Calculated results with some random noise added

θ-aluminum oxide, oxygen divacancy
functional: approximate DFT-HSE06
transition level above valence band (+2/0): 3.22 eV

ferroelectric orthorhombic hafnia, Ti substitutional on Hf paired with H at an interstitial site
functional: approximate DFT-HSE06
transition level above valence band (+2/+1): 0.68 eV

rutile SnO2 (P42/mnm), F on O's site next to In on Sn's site
functional: approximate DFT-HSE06
transition level above valence band (+1/0): -0.11 eV

4H-silicon carbide (P63mc, No. 186), Sc substitutional on Si paired with a Sc substitutional on Si
functional: approximate DFT-HSE06
transition level above valence band (-1/-2): 1.08 eV

tungstenite (tungsten disulphide) (P63/mmc, No. 194), N substitutional on S
functional: approximate DFT-HSE06
transition level above valence band (0/-1): 0.83 eV

wurtzite aluminum nitride, Hf substitutional on Al paired with an O substitutional on N
functional: approximate DFT-HSE06
transition level above valence band (+1/0): 4.51 eV

sinoite (disilicon dinitride oxide), oxygen–silicon divacancy
functional: approximate DFT-HSE06
remark: v_O–v_Si(-3) may not be converged
transition level above valence band (-2/-3): 3.84 eV

beta-gallium(III) oxide (C2/m, No. 12), Li substitutional on Ga
functional: approximate DFT-HSE06
transition level above valence band (-1/-2): 1.92 eV

zinc-blende gallium(III) arsenide, B substitutional on Ga paired with an As vacancy defect
functional: approximate DFT-HSE06
remark: the host may rearrange around B_Ga–v_As(-1); B_Ga–v_As can rearrange into a lower defect
transition level above valence band (+1/-1): 0.85 eV

diamond cubic silicon (Fd-3m, No. 227), substitutional Au dopant paired with a substitutional Ge dopant
functional: approximate DFT-HSE06
remark: at or just beyond a band edge in HSE06
transition level above valence band (+2/+1): -0.35 eV

alpha-quartz silicon dioxide, N substitutional on O paired with a N substitutional on O
functional: approximate DFT-HSE06
transition level above valence band (-1/-2): 5.48 eV

α-gallium(III) nitride, Fe substitutional on Ga paired with a Sc substitutional on Ga
functional: approximate DFT-HSE06
transition level above valence band (0/-1): 2.92 eV

HfZrO4 (Pc), La on Hf's site next to Ta on Hf's site, an ordered alloy
functional: approximate DFT-HSE06
transition level above valence band (0/-1): 4.42 eV

monoclinic zirconium dioxide (P21/c, No. 14), Sc substitutional on Zr paired with a Ta substitutional on Zr
functional: approximate DFT-HSE06
transition level above valence band (+2/+1): -0.05 eV

wurtzite ZnO (P63mc), vacancy of Zn next to a vacancy of Zn
functional: approximate DFT-HSE06
remark: the host may rearrange around v_Zn–v_Zn(-1)
transition level above valence band (-1/-3): 2.29 eV

monoclinic IGZO (InGaZnO4) (P2/m, No. 10), Al substitutional on Zn paired with a N substitutional on O, alloy in an ordered configuration
functional: approximate DFT-HSE06
remark: Al_Zn–N_O(+5) has rearranged away from the named sites; Al_Zn–N_O(+5) may not be converged; the host may rearrange around Al_Zn–N_O(+5)
transition level above valence band (+5/+1): 0.74 eV

2H-tungsten diselenide, W vacancy defect
functional: approximate DFT-HSE06
remark: at or just beyond a band edge in HSE06
transition level above valence band (+1/0): -0.01 eV

hexagonal lanthana, C substitutional on La
functional: approximate DFT-HSE06
remark: a lower state of C_La(+2) may be missing; C_La can rearrange into a lower defect; the host may rearrange around C_La(+3)
transition level above valence band (+3/+2): 0.09 eV

diamond-cubic germanium (Fd-3m, No. 227), substitutional Bi dopant paired with O at an interstitial site
functional: approximate DFT-HSE06
remark: the host may rearrange around Bi_Ge–O_i(-1)
transition level above valence band (+1/-1): 0.43 eV

β-silicon nitride, Si vacancy defect paired with H at an interstitial site
functional: approximate DFT-HSE06
remark: the host may rearrange around v_Si–H_i(-1)
transition level above valence band (-1/-3): 2.15 eV